# Properties predicted by machine learning for real and hypothetical materials (not calculations)

- Sr6LaFe(BO3)6 (R-3), at 300 K: ML-r2SCAN+U κ_lat without phonon-isotope scattering 1.6 W m⁻¹ K⁻¹